Estimated by a model fitted to DFT

Q: What does ML-DFT-HSE06 give for the nitrogen–boron complex (NO–BHf) in baddeleyite-type hafnium(IV) oxide (remark: shallow levels aren't counted)?
A: The (+3/+2) thermodynamic transition level above the valence band edge is 1.52 eV.